Compound & Space group & Case & Method & Remark & Result \\
\hline
monoclinic Cu$_8$I$_3$Br$_9$Cl$_4$ & C2/m & - & ML-r2SCAN & - & elastic shear modulus 6.0 GPa \\
rhombohedral Li$_3$AlGa$_2$Ag$_6$F$_{18}$ & R32 & temperature: 300 K & ML-r2SCAN & - & monoisotopic lattice thermal conductivity 0.85 W/mK \\
NaHoGeO4 & Pnma & (021) surface & ML-r2SCAN & - & specific surface energy 1.17 J/m^2 \\
2L-CuBiP$_2$Se$_6$ & - & - & ML-r2SCAN+rVV10 & this method failed a lab check & separation energy per unit area 0.271 J/m^2 \\